compound, space group, system, functional, remark, result
Ce₁₂AgSb₂₄Pd₁₀, P4̄m2, -, ML-DFT-r2SCAN, -, rigidity modulus 32.9 GPa
Fm3̄m Li₂Te(111)/Fm3̄m CeO₂(111) junction, -, -, ML-r²SCAN+rVV10 with HSE06 band edges, -, valence band offset of Li₂Te with respect to CeO₂ 2.29 eV
a-YLuO₃/GaN, -, -, ML-r²SCAN with hybrid band edges, a learned potential made the glass; this method failed a lab check, CBO (YLuO₃ relative to GaN) 1.32 eV
Mn2SnGe5Se8, Cmmm, -, ML-r²SCAN+rVV10, -, estimated bandgap 0.04 eV
Sn₁₅Ni₂Fe₃U₃, P1̄, -, ML-DFT-r2SCAN, -, formation enthalpy -0.08 eV per atom
amorphous In62Te22As16 oxide, -, -, ML-DFT-r2SCAN, a learned potential made the glass, static relative permittivity εr 15.3
K2VOF5, Cm, "(110) surface, from the bulk band edges", ML-DFT-HSE06, -, IP 8.54 eV
Be₄OsMo, Cm, -, ML-DFT-r2SCAN, -, estimated bandgap 0.00 eV
BiFeSm₁₀SeS₁₉, Pmn2₁, v_Se, ML-r²SCAN with HSE06 band edges, further charges may be stable; 4f levels left out, trap level Et − Ev (1+/0) 0.61 eV
ordered BaIn₀.₅Al₃.₅, P4̄m2, -, ML-DFT-r2SCAN, -, plasma frequency 3.51 eV
Si₃Mo₁₈Tc₄S₄₇(001) surface, Cm, -, ML-r²SCAN+rVV10, -, surface energy σ 0.20 J/m^2
Nb3Se4, C2/m, -, ML-r²SCAN+rVV10, -, rigidity modulus 58 GPa
ordered Ba₀.₅Sr₀.₅NiO₃, P6̄m2, -, ML-DFT-HSE06, -, estimated bandgap 3.13 eV
LiZn(CO₃)(OH), Pmn2₁, Ho_Zn, ML-r²SCAN with HSE06 band edges, further charges may be stable; 4f levels left out, trap level Et − Ev (1+/0) 4.56 eV
Ti₃InRb₄SbO₁₂, C2/c, -, ML-G0W0 with spin-orbit coupling, -, estimated bandgap 5.67 eV
Cr₃Rb₂KS₃, C2/m, -, ML-DFT-r2SCAN, -, compression modulus 26.6 GPa
Sc(0001)/rock salt-structured NaCl(001) interface, -, -, ML-r²SCAN+rVV10, this method failed a lab check, reversible work per unit area to separate the interface into two free surfaces 0.45 J/m^2
amorphous Sb92Al8 oxide, -, -, an ML model of a learned potential, -, density 4.32 g/cc
amorphous Y₅₉Fe₄₁, -, -, ML-DFT-r2SCAN, a learned potential made the glass, formation energy relative to the pure elements 0.18 eV per atom
RhSn2 on GaAs(001), -, -, ML-r²SCAN with HSE06 band edges, this method failed a lab check, n-type Schottky barrier 0.72 eV
BiSc₀.₅Lu₀.₅O₃/SrZrO₃ on a (001) LaAl₀.₅Ga₀.₅O₃ substrate, -, -, an ML model of a dielectric-dependent hybrid + spin-orbit coupling, this method failed a lab check, valence band offset of BiSc₀.₅Lu₀.₅O₃ with respect to SrZrO₃ 1.43 eV
BaSe, Fm3̄m, Al_Se, ML-r²SCAN+rVV10 with HSE06 band edges, further charges may be stable, trap level Et − Ev (1+/0) 1.29 eV
I4/mmm TiAl3(101) on I41/amd TiO2(101), -, -, ML-r²SCAN+rVV10 with HSE06 band edges, this method failed a lab check, n-type Schottky barrier 0.14 eV
CaB₂H₈(112) surface, Ccce, -, ML-r²SCAN+rVV10, -, IP 7.61 eV